Estimated by a model fitted to DFT

PdHg(110)/hexagonal NbN(10-12) junction by estimated r²SCAN+rVV10 -> ideal work of separation (W_sep) 2.9 J m-2
TbMg(110)/VNi3(101) junction by estimated r²SCAN+rVV10 -> ideal work of separation (W_sep) 3.55 J m-2